Estimates, from a fitted model

# ML-estimated Poisson's ratio; ML-estimated bulk modulus [GPa]; ML-estimated enthalpy of formation [eV atom⁻¹]; ML-estimated atomic volume Ω [Å³]; ML-estimated Debye characteristic temperature [K]
zinc titanium cobalt arsenide (ZnTiCo2As2) [F-43m, cubic] 0.29, 130, -0.53, 14.47, 355
magnesium cobalt oxide (Mg0.94Co0.06O) [Fm-3m, cubic] 0.20, 170, -2.99, 9.42, 895
Ba2LiHfGaGe3 0.22, 51, -0.59, 25.0, 249
BaKTmTe3 0.26, 27, -1.68, 36.7, 165
platinum zirconium tungsten carbide (PtZrWC3) 0.30, 290, -0.35, 11.49, 439
tantalum selenide (Ta2Se5) 0.25, 43, -0.78, 22.8, 187
LaFe2Al10 intermetallic [Cmcm, orthorhombic] 0.22, 100, -0.33, 16.59, 475
terbium samarium zirconium oxide (Tb1.4Sm0.6Zr2O7) 0.27, 170, -3.82, 13.37, 511
OAs 0.27, 16, -1.04, 17.43, 219
strontium antimonide (SrSb2) 0.27, 33, -0.70, 31.4, 203
Ni3Se4S2 0.27, 80, -0.37, 17.11, 316
holmium nitride (Ho2N3) 0.25, 150, -1.46, 13.68, 395
rubidium phosphide (Rb3P) 0.32, 14, -0.34, 40.6, 142